Output of a DFT surrogate for materials that may not exist.

ML-r2SCAN run on monoclinic CaY2ZrN4 in P2/m finished: net magnetization = 0.000 μB per atom
ML-r2SCAN run on orthorhombic Mn2InO6 in Pbcn finished: mean atomic volume = 10.18 Å³ per atom
ML-r2SCAN run on monoclinic AuGeVCl6 in C2/c finished: estimated direct gap Eg^dir = 0.66 eV
ML-r2SCAN shifted to the HSE06 gap run on monoclinic CdSbO2I in P2_1/m finished: α_direct at λ = 589 nm = 0.0 per μm